Estimated by a model fitted to DFT

When the tetragonal XeF₂ (101)/trigonal Te (101̄0) interface is calculated with ML-estimated r²SCAN+rVV10, the work of separation is 0.2 J/m².
When the tetragonal Hf₃Si₂ (100)/trigonal Sb₂Te (0001) interface is calculated with ML-estimated r²SCAN+rVV10, the work of separation is 2.05 J/m².